Calculated results with some random noise added

approximate hybrid DFT (HSE06) run on baddeleyite-type HfO2, C_O–H_i complex finished: trap level Et − Ev (+/3+) = 2.15 eV
approximate hybrid DFT (HSE06) run on alpha-Al2O3 [R-3c], Ga_Al–V_O complex finished: trap level Et − Ev (2-/-) = 7 eV
approximate hybrid DFT (HSE06) run on GaN, C_N–In_Ga complex finished: pairing energy (Fermi level in the middle of the gap, positive means attraction) = -0.14 eV
approximate hybrid DFT (HSE06) run on cubic C [Fd-3m], Mg_C–H_i complex finished: pairing energy ((Mg_C-H_i)′ from Mg_C′ + H_i×, positive means attraction) = 3.72 eV